Properties predicted by machine learning for real and hypothetical materials.

| Compound | Space group | System | Functional | Depth of the defect's deepest level from the nearer band edge [eV] |
|---|---|---|---|---|
| B2AsN | Pna21, no. 33 | interstitial H | ML-r²SCAN+rVV10, against HSE06's band edges | 0.8 |
| ZrSnO4 | Cmmm | Sc on Zr's site | ML-r²SCAN, against HSE06's band edges | 0.7 |
| Hg2SbF6 | P-1, no. 2 | interstitial Na | ML-r²SCAN+rVV10, against HSE06's band edges | 0.29 |
| SnO2 (stannic oxide) | P42/mnm, no. 136 | interstitial Co | ML-r²SCAN, against HSE06's band edges | 0.9 |
| AlS (aluminum monosulfide) | R3m, no. 160 | interstitial Si | ML-r²SCAN+rVV10, against HSE06's band edges | 0.9 |
| HgSe (mercuric selenide) | P3221, no. 154 | N on the Se site | ML-r²SCAN+rVV10, against HSE06's band edges | 0.6 |
| ZnAl2GeN4 | I-42m | interstitial Cl | ML-r²SCAN, against HSE06's band edges | 1.4 |
| CdTe (cadmium telluride) | F-43m, no. 216 | interstitial Ni | ML-r²SCAN, against HSE06's band edges | 0.44 |
| ordered Cd0.5Zn0.5SiP2 | I-4, no. 82 | Na on the Zn site | ML-r²SCAN, against HSE06's band edges | 0.30 |
| B2AsP | Pna21, no. 33 | interstitial H | ML-r²SCAN, against HSE06's band edges | 0.7 |
| BaCa2SnTe4 | Fmm2, no. 42 | interstitial Br | ML-r²SCAN, against HSE06's band edges | 0.6 |
| Ra4YB6RhO16 | P-1 | B on Y's site | ML-r²SCAN, against HSE06's band edges | 1.2 |
| Mg4As2Te | I-4m2, no. 119 | interstitial H | ML-r²SCAN, against HSE06's band edges | 0.9 |
| Sr5Sb2O2 | Ima2 | N on O's site | ML-r²SCAN+rVV10, against HSE06's band edges | 0.43 |
| YTaO4 (yttrium tantalate) | P21/c, no. 14 | Hf on the Ta site | ML-r²SCAN, against HSE06's band edges | 0.9 |
| SiSeS | P21/c, no. 14 | As on the Si site | ML-r²SCAN+rVV10, against HSE06's band edges | 1.8 |